Surrogate-model predictions (not simulated directly)

When crystalline ZrMgC2 on top of a-ZrO2 is calculated with ML-DFT-r2SCAN (remark: a learned potential made the glass; this method failed a lab check), the effective work function is 3.6 eV. We ran ML-DFT-r2SCAN on SiAs2Se5 (No. 14) (temperature: 300) and found that its mean lattice thermal conductivity with one isotope of each element at 300 K by the Boltzmann equation in r2SCAN is 0.8 W/(m K). When the LiMg4Nb2H13(0001) surface (No. 176) (from the bulk band edges) is calculated with ML-DFT-HSE06, the ionization potential is 4.7 eV. We ran ML-r²SCAN with hybrid band edges on an a-Si0.8Tm0.2O1.38N0.35 gate dielectric on 4H-SiC (remark: a learned potential made the glass; this method failed a lab check; 4f levels left out) and found that its electron barrier is 2.1 eV. We ran ML-DFT-r2SCAN on WMo4Pt (No. 12) and found that its plasma frequency is 5.1 eV. When KTlNiF4 (No. 107) is calculated with ML-DFT-r2SCAN, the mean electron mass is 1.1 electron masses. We ran ML-DFT-r2SCAN on HfBe2 (P6/mmm) and found that its bulk modulus is 130 GPa. We ran ML-DFT-r2SCAN on YTaO4 (Pnc2) (at 300 K) and found that its isotopically pure lattice thermal conductivity is 7 W/(m K). When W vacancy in SrZn2WN4 (I-42m) (in the growth that favours it most) is calculated with ML-r²SCAN with HSE06 band edges (remark: further charges may be stable), the formation energy with Fermi level in mid gap is 5.2 eV. We ran ML-DFT-r2SCAN on Ba2ZnGe2OS6 (No. 113) and found that its static permittivity is 8. When BaYN4 (No. 5) is calculated with ML-DFT-r2SCAN, the shear modulus is 36 GPa. We ran ML-r²SCAN+rVV10 on InBi(102) (P4/nmm) deposited on Nb4O5(100) (P42/nmc) (remark: this method failed a lab check) and found that its work of separation is 2.0 J/m². We ran ML-r²SCAN+rVV10 on La28.9Al9.3Ba8.4O28.8N24.6 glass (remark: a learned potential made the glass) and found that its formation energy is -2.4 eV/atom. When the PtZn/SiGe(100) interface is calculated with ML-DFT-r2SCAN, the interface energy is 0.4 J/m². We ran ML-DFT-r2SCAN on the ZrNbWN5(01-1) surface (No. 2) and found that its ionization potential is 6.0 eV. We ran ML-DFT-r2SCAN on Sr12Ag6Al (No. 204) and found that its estimated band gap is 0.0 eV. We ran ML-DFT-r2SCAN on the (112) surface of LiLa2CuO2S2 (P-4m2) and found that its surface energy is 0.8 J/m². When KNdTe2(10-14) (R-3m) grown on Ga2O3(100) (C2/m) is calculated with ML-r²SCAN+rVV10 with HSE06 band edges (remark: 4f levels left out), the valence offset (film less substrate) is 3.4 eV. When Ba2PdAuAl6 (No. 166) is calculated with ML-DFT-r2SCAN, the plasma frequency is 3.0 eV. When Si30.8Ti3.8O57.5N7.8 glass is calculated with an ML model of a learned potential, the density is 2.4 g/cm³. We ran ML-r²SCAN with HSE06's shift on La20.3B14.1Zr4.7O60.9 glass (remark: a learned potential made the glass; this method failed a lab check) and found that its estimated Tauc gap is 5.6 eV. We ran ML-DFT-r2SCAN on Ga and Zn on each other's sites in Ca2AgZn4Ga3 (No. 115) (charge: 0) and found that its energy to exchange two nearby atoms is -0.1 eV. When the Pd5ScNi2(001) surface (No. 139) is calculated with an ML model of the study of adsorption in HSE06+D4 (starting from r²SCAN's structures), the adsorption energy of O by HSE06+D4 is 0.7 eV. We ran ML-r²SCAN, quasi-harmonic to first order on MnSiB (P21/m) and found that its mean linear thermal expansion at 300 K by r2SCAN is 7 10⁻⁶/K.